Compound & Symmetry & Case & Theory & Remark & Result \\
\hline
Ge3ZrO8 & P-1 & interstitial O, in the growth that favours it most & ML-r²SCAN with HSE06 band edges & further charges may be stable & E_form (E_F at midgap) 3.6 eV \\
Sr₃As₄ & Fdd2 & substitutional silicon impurity at the arsenic site (SiAs), at the chemical potential limit most favorable to the defect & ML-r²SCAN+rVV10 with HSE06 band edges & further charges may be stable & E_form (E_F at midgap) 1.6 eV \\
MgRa₃O₄ & Cmmm & radium antisite on the magnesium site (RaMg), at the chemical potential limit most favorable to the defect & ML-r²SCAN with HSE06 band edges & further charges may be stable & E_form (E_F at midgap) 0.8 eV \\
AsAl₃N₄ & P4̄3m & substitutional magnesium impurity at the arsenic site (MgAs), at the chemical potential limit most favorable to the defect & ML-r²SCAN+rVV10 with HSE06 band edges & further charges may be stable & E_form (E_F at midgap) 1.1 eV \\
AlMgYSe₄ & Imma & substitutional lithium impurity at the magnesium site (LiMg), at the chemical potential limit most favorable to the defect & ML-r²SCAN+rVV10 with HSE06 band edges & further charges may be stable & E_form (E_F at midgap) 0.7 eV \\
magnesium heptaboride (MgB₇) & Imma & tantalum at an interstitial site (Taᵢ) & an ML model of the study of a defect (r²SCAN, against HSE06's band edges) & further charges may be stable & defect formation energy at mid-gap under the most favorable growth conditions 5.2 eV \\
beryllium monosulfide (BeS) & F4̄3m & substitutional nitrogen impurity at the sulfur site (NS), at the chemical potential limit most favorable to the defect & ML-r²SCAN with HSE06 band edges & further charges may be stable & E_form (E_F at midgap) 1.1 eV \\
gallia (Ga₂O₃) & P4̄2₁c & vacancy on the oxygen sublattice (VO), at the chemical potential limit most favorable to the defect & ML-r²SCAN with HSE06 band edges & further charges may be stable & E_form (E_F at midgap) -0.3 eV \\
SnZr₂O₆ & P4₂/mnm & substitutional neodymium impurity at the zirconium site (NdZr) & an ML model of the study of a defect (r²SCAN, against HSE06's band edges, with one trapped carrier's self-interaction removed) & further charges may be stable & defect formation energy at mid-gap under the most favorable growth conditions 1.3 eV \\
CaCN2 & R-3m & interstitial H, in the growth that favours it most & ML-r²SCAN with HSE06 band edges & further charges may be stable & E_form (E_F at midgap) 2.2 eV \\
K2U2VSe6 & C2/m & Tm on K's site, in the growth that favours it most & ML-r²SCAN with HSE06 band edges & further charges may be stable & E_form (E_F at midgap) 1.2 eV \\
GaSc₃O₆ & R3̄ & scandium self-interstitial (Scᵢ), at the chemical potential limit most favorable to the defect & ML-r²SCAN with HSE06 band edges & further charges may be stable & E_form (E_F at midgap) 3.8 eV \\
Ba2GaNbO6 & Fm-3m & Rh on Ga's site, in the growth that favours it most & ML-r²SCAN with HSE06 band edges & further charges may be stable & E_form (E_F at midgap) 0.1 eV \\
LuTaO4 & C2/c & Ti on Ta's site, in the growth that favours it most & ML-r²SCAN with HSE06 band edges & further charges may be stable & E_form (E_F at midgap) -0.3 eV \\
YCuO₂ & R3̄m & vacancy on the yttrium sublattice (VY), at the chemical potential limit most favorable to the defect & ML-r²SCAN with HSE06 band edges & further charges may be stable & E_form (E_F at midgap) 1.6 eV \\
ordered W₀.₅Mo₀.₅O₃ & Amm2 & substitutional niobium impurity at the tungsten site (NbW), at the chemical potential limit most favorable to the defect & ML-r²SCAN with HSE06 band edges & further charges may be stable & E_form (E_F at midgap) 1.5 eV \\